Every entry in this file is a machine-learned estimate of what the listed functional would return, not a calculated or measured result. Some random noise has been added.

In this work, the pair stabilization energy (energy saved by combining two neutral defects into a neutral complex) for the nearest-neighbour configuration of an empty O lattice site and one Ni atom in place of a host Sc atom in Sc2O3 at the surrogate HSE06 level is 1.9 eV.
We consider Bi on the S sublattice in the first coordination shell of a single F atom replacing S in bulk 2H-WS2 (remark: all defects neutral), for which the surrogate HSE06 pair binding energy is 0.9 eV.
For the defect binding energy (pair and separate parts all uncharged, positive means bound) of AlN with a single Si atom replacing Al sitting right next to Cr at a site normally held by Al, surrogate HSE06 yields 0.7 eV.
Our surrogate HSE06 estimate of the binding energy (energy released when two neutral defects form a neutral pair) for a pair of adjacent defects in quartz-type GeO2 comprising Y at a site normally held by Ge and the Na interstitial is 5.2 eV.
The pair stabilization energy (energy saved by combining two neutral defects into a neutral complex) for Ti at an interstitial site in the first coordination shell of Au substituting for Ga in zinc-blende GaSb, according to surrogate HSE06, is 1.8 eV.
Surrogate HSE06 predicts the defect-pair binding energy (all species neutral, positive for attraction) for Br occupying one S site next to a single Mo interstitial in MoS2 (P63/mmc) to be 0.19 eV.
For As at a site normally held by W and P occupying one S site in adjacent positions in the monolayer WS2 lattice, the pair binding energy (energy of the isolated neutral defects minus that of the neutral pair) at the surrogate HSE06 level of theory is 0.8 eV.
What does surrogate HSE06 give for the complex binding energy (sum of the two neutral formation energies minus that of the neutral pair) of Pt substituting for Ga in the first coordination shell of a single Ru interstitial in zinc-blende GaP? 1.10 eV.
Surrogate HSE06 defect-pair binding energy (all species neutral, positive for attraction) for the nearest-neighbour configuration of interstitial B and substitutional P on the Ge site in rutile GeO2: 1.3 eV.
For the binding energy of wurtzite GaN with interstitial Pd sitting right next to Sb occupying one N site (remark: all defects neutral), surrogate HSE06 yields about 1.2 eV.
Within the surrogate HSE06 approximation, the pair binding strength (energy by which the neutral pair lies below its separate neutral constituents) for the nearest-neighbour pair of a single P atom replacing N and the Au interstitial in GaN takes the value 0.6 eV.
Within surrogate HSE06, the defect-pair binding energy (all species neutral, positive for attraction) for a defect pair in CeO2 (Fm-3m) with one Ru atom in an interstitial position next to the Cu_i defect comes to 0.7 eV.
